Estimates, from a fitted model

For each compound: ML-estimated thermal conductivity [W/(m K)]; ML-estimated formation enthalpy [eV atom⁻¹]; ML-estimated hardness H [gigapascals]; ML-estimated linear thermal expansion coefficient [10⁻⁶ K⁻¹]
Al$_{0.56}$Ga$_{1.44}$Se$_{3}$: 1.3 -0.93 4.11 10
Cs$_{2}$AgSb: 0.63 -0.45 0.78 37
CsAg$_{5}$S$_{3}$: 0.23 -0.39 0.61 26
Ca3Eu6Cd3P8: 2.0 -1.21 3.82 13
RbCo$_{3}$S$_{3}$: 1.8 -0.70 2.81 23
Cu$_{3}$NbS$_{3.05}$Se$_{0.95}$: 3.0 -0.68 3.48 11
K3Rb3CeCl9: 0.8 -2.36 0.68 29
Br14H20O9S6: 1.0 -0.57 0.75 33
K$_{2}$ZrTeO$_{6}$: 6.4 -2.36 8.1 8
TbLuTe$_{3}$: 1.0 -1.55 1.82 13
Br$_{3}$C: 1.5 0.00 0.74 38
Mg5V4In2O18: 2.9 -2.60 6.9 8
Nb$_{2}$Cu$_{2}$P$_{4}$O$_{17}$: 3.3 -2.33 7.2 8.0
Sr$_{0.78}$Ca$_{0.22}$RuO$_{3}$: 3.6 -2.08 11.2 10
Fe$_{1.91}$Mg$_{0.09}$SiO$_{4}$: 3.0 -2.24 6.8 8
In3AsO4 (P63): 3.3 -1.59 5.2 11
Mg3GaSb3: 2.3 -0.36 2.18 12
CuCo0.35Sn1.65S4: 1.1 -0.51 2.94 12
Sr$_{6}$Se$_{5}$Te: 4.0 -2.27 1.66 15
Mg$_{3}$InSb$_{3}$: 1.9 -0.34 1.76 13
Sc0.61Yb1.39Si2O7: 3.9 -3.51 10.8 4.2
GeO$_{0.2}$Te$_{0.8}$: 1.0 -0.31 1.53 15
Al$_{2}$Ni (Fddd, No. 70): 69 -0.48 8.2 13
H$_{8}$AsClN$_{4}$: 1.7 -0.20 0.81 28
In$_{0.13}$Yb$_{1.87}$Ge$_{2}$O$_{7}$: 4.0 -2.80 9.9 5.5
scandium digermanate: 7.2 -2.87 9.5 3.9
Zn$_{0.84}$Be$_{0.0376}$Cd$_{0.0024}$Mg$_{0.12}$S: 4.4 -1.12 2.55 7.4
Yb$_{3}$Al$_{0.15}$In$_{4.85}$O$_{12}$: 5.2 -2.68 10.7 7.8
K$_{3}$Y$_{3}$Ti$_{6}$Pb$_{2}$O$_{20}$: 1.7 -3.08 6.6 10
Ba$_{3}$TiGa$_{4}$Se$_{8}$S$_{3}$: 0.68 -1.41 2.66 13
HfCoGe: 5.4 -0.71 8.6 10
CuHgS$_{2}$: 1.7 -0.23 1.16 8